Surrogate-model predictions

Q: What does ML-predicted r2SCAN+rVV10 give for P6/mmm ZrB2(10-11) on P42/mnm TiO2(100) (remark: this method failed a lab check: work of separation)?
A: The work of separation W_sep is 1.58 J/m².

Task: estimate the ML-predicted r2SCAN+rVV10 result for the P2₁/m HfTe₃ (001)/C2/m NiPS₃ (001) interface (remark: this method failed a lab check: work of separation).
Answer: work of separation W_sep 0.29 J/m²

Q: What does ML-predicted r2SCAN+rVV10 give for Pm-3m CsBr(110) on R-3 ZnTiO3(10-14)?
A: The work of separation W_sep is 0.49 J/m².

Q: What does ML-predicted r2SCAN+rVV10 give for the P-31m Ta₂N (11-2-1)/P6/mmm SrAg₅ (10-10) interface?
A: The work of separation W_sep is 2.27 J/m².

Q: What does ML-predicted r2SCAN+rVV10 give for the I4/mmm HfH₂ (101)/Cmcm V₂B₃ (111) interface?
A: The work of separation W_sep is 3.34 J/m².

Q: What does ML-predicted r2SCAN+rVV10 give for the Cmcm BaPd (010)/I4/m Nb₄N₅ (100) interface?
A: The work of separation W_sep is 1.55 J/m².

Task: estimate the ML-predicted r2SCAN+rVV10 result for the I4/mmm TiAl₃ (112)/R-3c LaAlO₃ (11-20) interface (remark: this method failed a lab check: work of separation).
Answer: work of separation W_sep 1.51 J/m²

Q: What does ML-predicted r2SCAN+rVV10 give for the I4/mmm MoSi₂ (110)/R-3m YOF (01-12) interface (remark: this method failed a lab check: work of separation)?
A: The work of separation W_sep is 1.04 J/m².

Task: estimate the ML-predicted r2SCAN+rVV10 result for F-43m NiMnSb(111) on P6/mmm YSi2(10-11).
Answer: work of separation W_sep 2.45 J/m²

Q: What does ML-predicted r2SCAN+rVV10 give for the Pm-3m TbHg (110)/Pm-3m YbHg (111) interface?
A: The work of separation W_sep is 1.88 J/m².

Q: What does ML-predicted r2SCAN+rVV10 give for the P6₃/mcm Y₅Ge₃ (10-10)/Fm-3m KCl (100) interface (remark: this method failed a lab check: work of separation)?
A: The work of separation W_sep is 0.57 J/m².

Task: estimate the ML-predicted r2SCAN+rVV10 result for the P6₃/mmc Re (0001)/F-43m BeTe (100) interface (remark: this method failed a lab check: work of separation).
Answer: work of separation W_sep 1.89 J/m²